{"compound": "Ga4As3P", "space_group": "P-43m", "system": "P on Ga's site, in the growth that favours it most", "method": "ML-r²SCAN+rVV10 with HSE06 band edges", "remark": "further charges may be stable", "formation energy ΔEf with the Fermi level at the center of the bandgap [eV]": 2.11}
{"compound": "barium hexaselenohypodiphosphate", "space_group": "#14", "system": "point defect Na_{i}, defect formation energy minimized over growth conditions", "method": "ML-r²SCAN+rVV10 with HSE06 band edges", "remark": "further charges may be stable", "formation energy ΔEf with the Fermi level at the center of the bandgap [eV]": 1.00}